At the ML-r2SCAN meta-GGA level, Dy4AlCuSe8 (space group F-43m, #216) shows a C12 of 50 GPa.